Estimates from a network trained on simulations for possibly hypothetical materials.

Calculations on the interface between Rh2Ge and aluminum nitride (10-10) with ML-DFT (r2SCAN) yield an interface energy of 2.26 J/m².
Calculations on C8H7CoN3O2S2 (P-1, triclinic) with ML-r²SCAN+rVV10 yield a shear modulus of 7.4 GPa.
With ML-HSE06 + spin-orbit coupling, we obtain for the In0.1875Ga0.8125As0.6875Sb0.3125/AlAs0.4375P0.375Sb0.1875 heterojunction on GaAs(001) (remark: this method failed a lab check) a hole barrier from the first layer into the second of 0.88 eV.
Calculations on antisite selenium on the bismuth sublattice (Se_Bi) in Bi2OSe2 (P4/nmm, tetragonal) with ML-r²SCAN+rVV10 with HSE06 band edges (remark: further charges may be stable) yield a transition level above valence band (0/-1) of 0.69 eV.
With ML-r²SCAN+rVV10, we obtain for amorphous S0.44Ge0.43Te0.09As0.04 (remark: a learned potential made the glass) a Young's modulus of 28.9 GPa.
Calculations on Pm-3m PrMg(110) on Fm-3m LaP(100) with ML-r²SCAN+rVV10 (remark: this method failed a lab check) yield a work of separation of 1.37 J/m².
With ML-DFT (r2SCAN), we obtain for La4Sn3 (I-43d, cubic) a bulk modulus of 48.4 GPa.
With ML-DFT (r2SCAN), we obtain for MgCuAu4 (C2/m, monoclinic) a plasma frequency of 7.59 eV.
Calculations on an AcLa6IrPt5Au5(112) slab (P-4m2, tetragonal) with ML-DFT (r2SCAN) yield a work function of 3.05 eV.
With ML-DFT (r2SCAN), we obtain for In2HfO5 (P1, triclinic) a mean electron mass of 0.33 m_e.
Calculations on Ti0.69W0.31 glass with ML-DFT (r2SCAN) (remark: a learned potential made the glass) yield a density of 8.90 g/cm³.
Calculations on LuBO3 (R-3c) with ML-hybrid DFT (HSE06) yield an electronic permittivity of 3.13.
Calculations on Na(110) on Li2O(110) (antifluorite structure) with ML-r²SCAN+rVV10 (remark: this method failed a lab check) yield a work of separation of 0.47 J/m².
With ML-r²SCAN on a learned potential's paths, we obtain for interstitial nitrogen (N_i) diffusion in Zr3Sc12TaTiN7 (Cmc21, orthorhombic) (path: the easiest) a migration barrier of 2.00 eV.
With an ML model of a learned potential, we obtain for amorphous silicon aluminum yttrium oxynitride (Al/(Si+Al+Y) = 0.17, Y/(Si+Al+Y) = 0.06, N/(N+O) = 0.2) a density of 2.68 g/cm³.
Calculations on Tb2Ga2AsPO11 (I-4m2) with ML-DFT (r2SCAN) yield a mean electron mass of 0.46 m_e.